{"compound": "LiLa3SiS7", "space_group": "No. 173", "system": "substitutional In impurity at the Li site (InLi)", "method": "ML-r²SCAN with HSE06 band edges", "remark": "further charges may be stable", "E(1+/0) - E_VBM [eV]": 2.36}
{"compound": "Hf15Sn8B12Au2S3", "space_group": "No. 99", "system": "(001) facet", "method": "ML-r2SCAN", "surface energy per unit area [J/m2]": 0.40}
{"compound": "MgPd3Au4", "space_group": "C222", "method": "ML-r2SCAN", "unscreened plasma frequency [eV]": 5.36}
{"compound": "BaCa3Pt2O7", "space_group": "No. 5", "method": "ML-r2SCAN", "me* [mₑ]": 2.26}
{"compound": "Y3NiSc2In3", "space_group": "No. 189", "method": "ML-r2SCAN", "shear elastic modulus [GPa]": 38.8}
{"compound": "Sr4Y2V3Pd27", "space_group": "No. 123", "method": "ML-r2SCAN", "formation energy per atom [eV atom⁻¹]": -0.49}
{"compound": "CaPtSn2", "space_group": "No. 119", "system": "(100) facet", "method": "ML-r2SCAN", "work function Φ [eV]": 3.94}
{"compound": "Zr–Si glass (38 at.% Zr and 62 at.% Si, mass density 2.770 g cm⁻³)", "method": "ML-r²SCAN+rVV10", "remark": "a learned potential made the glass", "ΔEf [eV atom⁻¹]": -0.28}
{"compound": "AcCdAsSe", "space_group": "No. 15", "method": "ML-r²SCAN+rVV10", "isotopically pure average lattice thermal conductivity at 300 K (r2SCAN, BTE) [W/(m·K)]": 1.63}
{"compound": "La2Ho6Te3C8Se", "space_group": "C2/m", "method": "ML-r²SCAN, quasi-harmonic to first order", "average linear CTE at 300 K (r2SCAN) [ppm/°C]": 9.4}
{"compound": "HgBi2Te4", "space_group": "No. 82", "method": "ML-HSE06", "high-frequency dielectric constant": 17.6}
{"compound": "amorphous Y0.8Ta0.2O1.7 on monolayer MoTe2", "method": "ML-r²SCAN with hybrid band edges", "remark": "a learned potential made the glass; this method failed a lab check", "electron barrier from MoTe2 into Y0.8Ta0.2O1.7 [eV]": 2.59}
{"compound": "K3Y2V3O12", "space_group": "No. 15", "method": "ML-r2SCAN", "shear elastic modulus [GPa]": 29.7}
{"compound": "TiNbIrO", "space_group": "No. 63", "system": "(130) facet", "method": "ML-PBEsol", "work function Φ [eV]": 4.16}
{"compound": "RhCr", "space_group": "No. 221", "method": "ML-revTPSS", "predicted Eg [eV]": 0.00}
{"compound": "SiTe3AsPS5", "space_group": "No. 1", "method": "ML-HSE06", "predicted Eg [eV]": 1.71}
{"compound": "Y3AsS6", "space_group": "No. 36", "system": "temperature: 300 K", "method": "ML-r²SCAN+rVV10", "kL (no isotope scattering) [W/(m·K)]": 1.65}
{"compound": "strontium carbonate (SrCO3)", "space_group": "No. 62", "system": "(101) facet", "method": "ML-r²SCAN+rVV10", "E_vac − E_VBM [eV]": 5.55}
{"compound": "lanthanum tungsten nitride (LaWN3)", "space_group": "No. 161", "method": "ML-HSE06", "remark": "without LO-TO splitting", "highest Γ-point phonon frequency [1/cm]": 1010}
{"compound": "TaZrSiHfOx glass (Ta:Zr:Si:Hf = 43:22:18:17)", "method": "ML-r²SCAN+rVV10", "remark": "a learned potential made the glass", "mass density [g/cm^3]": 6.51}
{"compound": "Os(0001) on Sn-ended SrSnO3(010) (orthorhombic perovskite structure)", "method": "ML-r²SCAN+rVV10 with HSE06 band edges", "φBn [eV]": 1.07}
{"compound": "6H-Ba4Ta2O9", "space_group": "No. 176", "system": "interstitial O (O_i)", "method": "ML-r²SCAN with HSE06 band edges", "remark": "further charges may be stable", "acceptor ionization energy (0/1−) [eV]": 2.28}
{"compound": "amorphous Te88La12 oxynitride with 34% N", "method": "ML-r2SCAN", "remark": "a learned potential made the glass", "predicted energy gap including band tails [eV]": 1.87}
{"compound": "Rb6BaZrCuO2F10", "space_group": "No. 139", "method": "ML-PBEsol+U", "remark": "without LO-TO splitting", "highest Γ-point phonon frequency [1/cm]": 661}